Surrogate-model predictions for known or invented materials (not calculations)

CaNiGeO(PO4)2 [Pnma]
functional: ML-r²SCAN+U shifted to the HSE06 gap
efficiency of an ideal solar cell 0.5 μm thick by direct absorption: 0 %

CaMn3O6 [Cm, no. 8]
functional: ML-r²SCAN+U shifted to the HSE06 gap
efficiency of an ideal solar cell 0.5 μm thick by direct absorption: 10 %

CaZnSn2As4 [I-4]
functional: ML-r²SCAN+rVV10 shifted to the HSE06 gap
efficiency of an ideal solar cell 0.5 μm thick by direct absorption: 26 %

C4H8BrN5 [P-1, no. 2]
functional: ML-r²SCAN+rVV10 shifted to the HSE06 gap
efficiency of an ideal solar cell 0.5 μm thick by direct absorption: 0 %

Al3BiTe6 [P21/m]
functional: ML-r²SCAN shifted to the HSE06 gap with spin–orbit coupling
efficiency of an ideal solar cell 0.5 μm thick by direct absorption: 13 %

C14H10CdN6In6 [C2/c, no. 15]
functional: ML-r²SCAN+rVV10 shifted to the HSE06 gap
efficiency of an ideal solar cell 0.5 μm thick by direct absorption: 10 %

Ba2Sr3CaTe6 [C2/m, no. 12]
functional: ML-r²SCAN+rVV10 shifted to the HSE06 gap
efficiency of an ideal solar cell 0.5 μm thick by direct absorption: 4 %

CaMnGeO4 [Pnma]
functional: ML-r²SCAN+U shifted to the HSE06 gap
efficiency of an ideal solar cell 0.5 μm thick by direct absorption: 0 %

KBrO2 [Cmcm]
functional: ML-r²SCAN shifted to the HSE06 gap
efficiency of an ideal solar cell 0.5 μm thick by direct absorption: 0 %

Li4B3InO8 [R-3m, no. 166]
functional: ML-r²SCAN shifted to the HSE06 gap
efficiency of an ideal solar cell 0.5 μm thick by direct absorption: 0 %

C10H15N9Ge [P-1, no. 2]
functional: ML-r²SCAN+rVV10 shifted to the HSE06 gap
efficiency of an ideal solar cell 0.5 μm thick by direct absorption: 0 %

La2GeTaN5 [Cmc21, no. 36]
functional: ML-r²SCAN shifted to the HSE06 gap
efficiency of an ideal solar cell 0.5 μm thick by direct absorption: 19 %

Mg9In14GeS32 [R3m, no. 160]
functional: ML-r²SCAN shifted to the HSE06 gap
efficiency of an ideal solar cell 0.5 μm thick by direct absorption: 16 %

NaTl2CaBr5 [I4/mcm, no. 140]
functional: ML-r²SCAN+rVV10 shifted to the HSE06 gap
efficiency of an ideal solar cell 0.5 μm thick by direct absorption: 0 %

Cd3Sb6Se10S8 [C2/m]
functional: ML-r²SCAN shifted to the HSE06 gap
efficiency of an ideal solar cell 0.5 μm thick by direct absorption: 24 %

Na4SiO4 [P-1, no. 2]
functional: ML-r²SCAN shifted to the HSE06 gap
efficiency of an ideal solar cell 0.5 μm thick by direct absorption: 0 %

CuGaAl4Se8 [C2, no. 5]
functional: ML-r²SCAN shifted to the HSE06 gap
efficiency of an ideal solar cell 0.5 μm thick by direct absorption: 12 %

CeY3S6 [P21/m, no. 11]
functional: ML-r²SCAN shifted to the HSE06 gap
efficiency of an ideal solar cell 0.5 μm thick by direct absorption: 16 %

Ge5H18CeClO10 [P-1]
functional: ML-r²SCAN+rVV10 shifted to the HSE06 gap
efficiency of an ideal solar cell 0.5 μm thick by direct absorption: 0 %

Li4GeO4 [P-1, no. 2]
functional: ML-r²SCAN shifted to the HSE06 gap
efficiency of an ideal solar cell 0.5 μm thick by direct absorption: 0 %

Cs3PbNi2F9 [P-3m1, no. 164]
functional: ML-r²SCAN+U shifted to the HSE06 gap
efficiency of an ideal solar cell 0.5 μm thick by direct absorption: 0 %

Fr4Nb2AlGa2Co6Bi3 [I-42d, no. 122]
functional: ML-r²SCAN shifted to the HSE06 gap
efficiency of an ideal solar cell 0.5 μm thick by direct absorption: 23 %

RbSrVF6 [Imma, no. 74]
functional: ML-r²SCAN+U shifted to the HSE06 gap
efficiency of an ideal solar cell 0.5 μm thick by direct absorption: 0 %

HoSbTe3 [Pnma, no. 62]
functional: ML-r²SCAN+rVV10 shifted to the HSE06 gap
efficiency of an ideal solar cell 0.5 μm thick by direct absorption: 28 %